Throughout this document, values are a machine-learned model's estimates of what the named functional would produce, not calculations or measurements. Some random noise has been added.

For the sequential binding energy (energy with which the preformed neutral cluster holds one further neutral interstitial) for a vacancy whose nearest neighbours include two As in germanium after capturing Au at an interstitial site, the estimated HSE06 value is about 3.9 eV.
Method: estimated r2SCAN+rVV10; property: relaxed work of separation; structure: Li(110)/TaN-ended Ta2N(-12-11) (ε-Fe2N structure) with O impurities at 3.9e14 cm⁻² between film and substrate (remark: this method has passed no lab check, and failed one on pairs that react); value: 2.2 J/m2.
For the vanadium interstitial in the first coordination shell of an interstitial B atom in Ge (Fd-3m), estimated HSE06 gives the binding energy (drop in energy from two distant neutral defects to one neutral pair) as about 2.1 eV.
For Ga(010) on TaB(111) (CrB structure) with an amount of Ti equivalent to 1 ML where the two meet (remark: this method has passed no lab check, and failed one on pairs that react), estimated r2SCAN+rVV10 gives the relaxed work of separation as 3.9 J/m².
For reference, the estimated HSE06 trapping energy (energy released when the neutral cluster binds one more neutral interstitial) for an interstitial Zn atom added to a dopant-vacancy complex of composition Bi4V in silicon is 1.3 eV.
Note on zircon, ZrSiO4 containing Mo at a site normally held by Si and one C atom in an interstitial position as nearest neighbours: binding energy (separated minus paired, all defects neutral) with estimated HSE06 is about 2.4 eV.
Estimated r2SCAN predicts the energy of segregation (dopant at the optimal interface site minus dopant in the semiconductor) for Mo at an interstitial site located at the Ge(001)/Ti3Cu4 (relaxed from COD 1525233) boundary (remark: an idealized interface) to be -3.02 eV.
We report the estimated r2SCAN relaxed separation work for the Ir(111)/Ti-ended 211 MAX-type Ti2AlN(0001) stack with 13.1 B atoms per square nanometre between the layers (remark: not checked against measurements) as 4.16 J/m2.
Q: What is the estimated HSE06 pair binding energy (neutral charge states, negative if unbound) for N at an interstitial site and the B_i defect side by side in cuprite Cu2O? A: 4.2 eV.
At the estimated HSE06 level, the binding energy (cost of moving the two defects far apart, all species neutral) for an added H atom on top of the layer and one Be atom in place of a host W atom side by side in monolayer WSe2 is about 2.08 eV.
Result for an adsorbed Na atom as a nearest neighbour of Te substituting for Se in monolayer WSe2, estimated HSE06 level, neutral complex binding energy: 0.3 eV.
For a system consisting of one F atom in place of a host O atom next to an extra Sc atom between lattice sites in ZnO (P63mc), the estimated HSE06 pairing energy (isolated neutral defects minus neutral pair, positive if bound) is -0.6 eV.
The predicted relaxed separation energy per unit area for the Ni(111)-on-bixbyite-type Y2O3(110) interface carrying 6.3 atoms of C per square nanometre (remark: not checked against measurements), using estimated r2SCAN, is 1.2 J/m².
